# Predictions of a model fitted to DFT for possibly hypothetical materials (not simulated directly)

Calculations on the LiYF<sub>4</sub>(112) (scheelite structure)–Ru(0001) interface with ML-r²SCAN+rVV10 (remark: this method failed a lab check) yield an ideal work of separation (W<sub>sep</sub>) of 0.62 J m⁻².
With ML-HSE06, we obtain for AgBi<sub>6</sub>Li<sub>2</sub>Se<sub>12</sub>Tl<sub>3</sub> [I-4, no. 82] a predicted band-gap energy of 1.00 eV.
Calculations on LuTe<sub>3</sub>Y(001) surface [P2<sub>1</sub>/m, no. 11] with an ML model of the study of adsorption in HSE06 (starting from r²SCAN+rVV10's structures) yield a hydrogen adsorption energy calculated with the HSE06 hybrid functional of 1.09 eV.
Calculations on double perovskite La<sub>2</sub>MgO<sub>6</sub>Sn(10-4) surface (from the bulk band edges) with ML-r2SCAN yield an E<sub>vac</sub> − E<sub>VBM</sub> of 6.51 eV.
Calculations on amorphous Co62Si24Hf14 oxynitride with 15% N with ML-r2SCAN (remark: a learned potential made the glass) yield a static relative permittivity of 11.9.
With ML-r²SCAN+rVV10, we obtain for the SrHfO<sub>3</sub>(001) (orthorhombic perovskite structure)–Ir(111) interface (remark: this method failed a lab check) an ideal work of separation (W<sub>sep</sub>) of 1.53 J m⁻².
With ML-r²SCAN on a learned potential's paths, we obtain for Al vacancy diffusion in Al<sub>3</sub>CuO<sub>5</sub> [I4/mmm, no. 139] (ion charge: 2, path: the easiest) a migration energy ΔE<sub>m</sub> of 1.45 eV.
With ML-r2SCAN, we obtain for the V<sub>La</sub><sup>0</sup> defect in Ge<sub>2</sub>LaSc<sub>2</sub> [I4/mmm, no. 139] (in the lanthanum-rich limit) an energy of formation of 3.39 eV.